# Estimates from a network trained on simulations for known or invented materials (not simulated directly)

According to ML-r²SCAN, LiNbTcBi (F-43m) has a static εr of 50.
At the ML-r²SCAN level, cubic Sr2HoSbO6 (Fm-3m) shows a static εr of 26.
According to ML-r²SCAN, Ag2Ir(IO3)6 (R-3) has a static εr of 15.
At the ML-r²SCAN level, Y2GeTaN5 (Cmc21) shows a static εr of 45.
According to ML-r2SCAN+U, Li2MgSiO4 (Pmn21) has a static εr of 5.8.
According to ML-r²SCAN, monoclinic Rb2Si2O5 (P21) has a static εr of 6.0.
At the ML-r²SCAN level, orthorhombic Ag5BS4 (Cmc21) shows a static εr of 14.
At the ML-r²SCAN level, Li6WO6 (R-3) shows a static εr of 14.
At the ML-r2SCAN and r2SCAN+rVV10 level, Zn3Cd2HgS6 (I-42d) shows a static εr of 10.
According to ML-r²SCAN, tetragonal Ta4Rh5As5 (I-4) has a static εr of 23.
According to ML-r2SCANh, KZnAsO4 (P63) has a static εr of 7.
According to ML-r²SCAN, rhombohedral HScO2 (R-3m) has a static εr of 14.